Q: What does an ML model of a dielectric-dependent hybrid + SOC give for the β-Al0.25In0.5Ga1.25O3/β-Al0.75In0.5Ga0.75O3 heterojunction grown on β-Ga2O3(010) (remark: this method failed a lab check)?
A: The valence band step from the second layer to the first layer is 0.10 eV.

Q: What does an ML model of a dielectric-dependent hybrid + SOC give for the β-Al0.5Ga1.5O3/β-Al0.75In0.5Ga0.75O3 heterojunction grown on β-Al0.5In0.25Ga1.25O3(001) (remark: this method failed a lab check)?
A: The valence band step from the second layer to the first layer is -0.06 eV.

Task: estimate the ML model of a dielectric-dependent hybrid + SOC result for SrZr0.75Sn0.25O3/BaHf0.25Ti0.75O3 on PbHfO3(001) (remark: this method failed a lab check).
Answer: valence band step from the second layer to the first layer -0.72 eV

Task: estimate the ML model of a dielectric-dependent hybrid + SOC result for the Na0.5Ag0.5TaO3/SrSnO3 heterojunction grown on Sr0.5Pb0.5Sn0.75Ti0.25O3(001) (remark: this method failed a lab check).
Answer: valence band step from the second layer to the first layer 0.97 eV